Estimates only: a machine-learned model predicted what each named method would give, and no value below is a calculation or measurement. Some random noise has been added.

The table lists the ML-HSE06 pairing energy (isolated neutral defects minus neutral pair, positive if bound) for the 1NN complex of one Pt atom adsorbed on the sheet with the Cl-on-Se substitution in monolayer MoSe2 as 2.5 eV.
Within ML-HSE06, the pairing energy (isolated neutral defects minus neutral pair, positive if bound) for one Zn atom in place of a host Si atom immediately neighbouring substitutional La on the Si site in SiGe comes to 0.9 eV.
At the ML-r2SCAN level, the interfacial dopant segregation energy for interstitial Nb sitting between the amorphous Zr0.8Sc0.2O1.9 film and the Ge(001) surface (remark: an idealized interface; a learned potential made the glass) is about -3.8 eV.
When the H_i defect sitting between the La (fcc) film and the Si(110) surface (remark: an idealized interface) is treated with ML-r2SCAN, the solute segregation energy (energy with the dopant at its preferred interface site less that with it in the semiconductor) is -1.9 eV.
The ML-r2SCAN+rVV10 result for the work of separation (relaxed separated slabs minus the joined interface, per unit area, with the impurity on its preferred side) of a film of Cu3Au(111) on MgO(001) (rock salt structure) with 5.3e14 Mn atoms per square centimetre at the interface (remark: this method failed a lab check: a work of adhesion's change between two substrates) is 1.3 J/m².
When the nearest-neighbour pair of a substitutional Hf atom and substitutional B on the Si site in Si is treated with ML-HSE06, the binding energy (energy released when two neutral defects form a neutral pair) is 0.82 eV.
Estimated segregation energy (negative when the best interface site is more stable than a site inside the semiconductor) for an interstitial Ta atom where WSi2 meets Ge(001) (remark: an idealized interface) (ML-r2SCAN): -4.2 eV.
The predicted total neutral-cluster binding energy for a vacancy with one P and one Se on neighbouring lattice sites in Ge (Fd-3m), using ML-HSE06, is about 3.79 eV.
Next is one O atom in an interstitial position adjacent to one Nb atom in an interstitial position in SiGe, where ML-HSE06 puts the pairing energy (isolated neutral defects minus neutral pair, positive if bound) at 0.9 eV.
For a vacancy whose nearest neighbours include three Mg and one N in germanium, the total binding energy (fully separated minus clustered, neutral charge states throughout) at the ML-HSE06 level of theory is 3.74 eV.
Q: What is the ML-r2SCAN relaxed adhesion energy (work per area to split the interface, minimized over which surface keeps the impurity) for the Cd(0001)/BaWO4(001) (scheelite structure) interface with 11.9 atoms/nm² of P (remark: not checked against measurements)? A: 0.1 J/m².
Method: ML-HSE06; property: binding energy (neutral pair relative to its separate neutral parts, positive if bound); structure: F on the Te sublattice directly beside Ta on the Cd sublattice in zinc-blende CdTe; value: 0.6 eV.
The solute segregation energy (energy with the dopant at its preferred interface site less that with it in the semiconductor) for the Cr interstitial in the interfacial region of amorphous In0.8Nb0.2O1.7/Si(001) (remark: an idealized interface; a learned potential made the glass), according to ML-r2SCAN, is -0.2 eV.
The entry for a pair of adjacent defects in bixbyite In2O3 comprising C on the O sublattice and C substituting for O records the ML-HSE06 pairing energy (isolated neutral defects minus neutral pair, positive if bound) as 3.9 eV.
Q: What is the ML-r2SCAN segregation energy (energy change on moving the dopant from inside the semiconductor to its most stable interface site) for the B_i defect at the plane of contact between Ca5Ge3 and SiGe(001) (remark: an idealized interface)? A: about -3.3 eV.
The entry for the Fe_Si substitutional defect immediately neighbouring Zr occupying one Si site in orthorhombic Si2N2O records the ML-HSE06 neutral-state binding energy as 1.0 eV.
